an Al(001) coating on FeB-structured TiSi(110) was studied in ML-r²SCAN+rVV10 (remark: this method failed a lab check), where its work of separation equals 2.23 J/m².
triclinic RbYSe2(011) (No. 2) was studied in ML-r²SCAN+rVV10, where its surface energy equals 0.48 J/m2.
amorphous Ge40N34Si16H10 at 2.864 g/cm³ was studied in ML-r²SCAN+rVV10 (remark: a learned potential made the glass), where its Young's modulus equals 173 GPa.
a-Al2O3 with a BaSb metal gate was studied in ML-r²SCAN (remark: a learned potential made the glass), where its unrelaxed work of separation equals 1.37 J/m².
Within ML-r²SCAN, amorphous SiO2/HfO2 with an oxide layer of 75% Sr and 25% Mg (remark: a learned potential made the glass; this method failed a lab check; the HfO2 is largely crystalline) is found to have a threshold shift of -1.007 V.
A neutral N vacancy in K11Zr26N39 (P-1) (N-rich) was studied in ML-LDA, where its defect formation energy equals 0.55 eV.
Within ML-r²SCAN, a dilute Ga solute in cubic palladium (Pd) (No. 225) is found to have a heat of solution from its element of -2.02 eV.
Within ML-r²SCAN, F-terminated diamond(110) with a Pt3Zn overlayer is found to have an interface energy of -3.17 J/m².
monoclinic Ba3GaN3 (No. 9) was studied in ML-HSE06, where its predicted band gap equals 1.72 eV.
monoclinic La4Zn5P(111) (No. 12) was studied in ML-RPBE, where its adsorption energy of H by RPBE equals -0.58 eV.
Within ML-r²SCAN, amorphous Sb19Zr12Se69 (remark: a learned potential made the glass) is found to have a static dielectric constant of 21.9.
Within ML-r²SCAN, tetragonal potassium hydroxide (KOH) (No. 115) is found to have an electronic permittivity by r2SCAN of 2.34.